Surrogate-model predictions

| Compound | Symmetry | Case | Method | Remark | Result |
|---|---|---|---|---|---|
| HfSiO4 | I41/amd | complex of manganese in place of one silicon atom and an extra, interstitial manganese atom | ML-predicted HSE06 | - | association energy for Mn_Si(0) + Mn_i(+2) → Mn_Si–Mn_i(+2) 1.52 eV |
| C | Fd-3m | diffusing Sb interstitials with charge +3, diamond-cubic | surrogate HSE06 | - | energy barrier for diffusion (excluding formation) 5.53 eV |
| fluorite CaF2 | - | Re occupying one Ca site and a single Re atom replacing Ca side by side | ML-predicted HSE06 | shallow levels aren't counted | energy of the +1/0 transition above the valence band top 6.44 eV |
| monoclinic ZrO2 | - | complex of hafnium at a zirconium site and a sodium interstitial | ML-estimated HSE06 | - | neutral-state association energy 0.03 eV |
| tetragonal SrTiO3 | - | hafnium in place of one strontium atom paired with indium in place of one titanium atom | ML-estimated HSE06 | - | binding energy for Hf_Sr(0) + In_Ti(-1) → Hf_Sr–In_Ti(-1) 0.02 eV |
| 4H-SiC | P63mc | Si atom occupying a C site paired with Zn at a Si site | ML-HSE06 | shallow levels aren't counted | transition level below conduction band (0/-1) 1.98 eV |
| 2H-WS2 | - | Se-on-S substitution and one Li atom in place of a host W atom on neighbouring sites | ML-predicted HSE06 | - | association energy for Li_W(-3) + Se_S(0) → Li_W–Se_S(-3) 0 eV |
| La2O3 | P-3m1 | interstitial Ta atom [+1], hexagonal | ML-r2SCAN | - | migration barrier 1.47 eV |
| wurtzite ZnO | - | single Mn interstitial with Mg at a site normally held by Zn as its nearest neighbour | surrogate HSE06 | - | association energy for Mg_Zn(0) + Mn_i(+2) → Mg_Zn–Mn_i(+2) 0.06 eV |
| θ-Al2O3 | C2/m | Fe on Al's site next to interstitial H | surrogate HSE06 | shallow levels aren't counted | +2/+1 thermodynamic level (from VBM) 0.17 eV |
| zinc-blende CdTe | - | vacancy-assisted Ti on Cd sites (with V_Cd) [-2] | estimated r2SCAN | - | energy barrier for diffusion (excluding formation) 1.42 eV |
| Hf0.5Zr0.5O2 in hafnia's polar orthorhombic form, with Hf and Zr in alternate (001) planes | - | Mn atom at an interstitial site beside substitutional Ge on the Hf sublattice | ML-estimated HSE06 | shallow levels aren't counted | 0/-1 level, VBM-referenced 4.17 eV |
| SiGe, ordered as zinc blende (the real alloy is random) | - | one Sn atom in place of a host Ge atom directly beside a single Se atom replacing Ge | surrogate HSE06 | shallow levels aren't counted | position of the +1/0 level above the VBM 0.76 eV |
| hexagonal GaN | - | P at a site normally held by N in the first coordination shell of a single Mn atom replacing Ga | ML-estimated HSE06 | - | Fermi-level-dependent binding energy at mid-gap 0.64 eV |
| Sc2O3 | Ia-3 | +3 state of mobile interstitial Re, bixbyite | surrogate r2SCAN | - | migration barrier 2.24 eV |
| Cu2O | Pn-3m | Ti migration by the interstitial mechanism, cuprite, charge +4 | ML-predicted r2SCAN | - | rate-limiting migration barrier 0.86 eV |
| rock-salt MgO | - | As at a site normally held by Mg in the first coordination shell of N on the O sublattice | ML-HSE06 | - | binding energy, neutral complex from neutral partners 4.26 eV |
| quartz (SiO2) | P3221 | Li_Si substitution beside As on the O site | ML-predicted HSE06 | - | binding energy for As_O(0) + Li_Si(-2) → As_O–Li_Si(-2) 3.54 eV |
| zinc-blende GaAs | - | Cl-on-As substitution with B substituting for Ga as its nearest neighbour | ML-HSE06 | - | energy released by the reaction B_Ga(0) + Cl_As(0) → B_Ga–Cl_As(0) 0.32 eV |
| diamond cubic Si | Fd-3m | extra Cl atom between lattice sites in the first coordination shell of the Cr_i defect | surrogate HSE06 | - | charge-conserving binding energy for Cl_i(0) + Cr_i(0) → Cl_i–Cr_i(0) 1.07 eV |
| orthorhombic Si2N2O | Cmc21 | diffusion of interstitial vanadium, orthorhombic, triply positive | surrogate DFT-r2SCAN | - | migration barrier 0.9 eV |
| monoclinic HfO2 | P21/c | Se on O's site next to interstitial vanadium (V, which isn't a vacancy) | ML-predicted HSE06 hybrid DFT | - | binding energy Eb (positive if bound) for Se_{O}^2+ + vanadium_{i}^3+ ⇌ (Se_{O}-vanadium_{i})^5+ -0.76 eV |
| AlN | P63mc | mobile interstitial Mn, q = +2, wurtzite | ML-r2SCAN | - | diffusion barrier 2.08 eV |
| YOF | R-3m | interstitial nitrogen diffusion, rhombohedral, charge -1 | surrogate r2SCAN | - | migration energy 1.49 eV |